Estimates for ideal, clean interfaces

Formula & Method & Remark & Ideal work of separation (W_sep) [J m⁻²] \\
\hline
BaZnOS(110)/Li₂S(111) & ML-r2SCAN+rVV10 & - & 0.97 \\
FeNi(001)/BAs(100) & ML-r2SCAN+rVV10 & this method failed a lab check: work of separation & 3.58 \\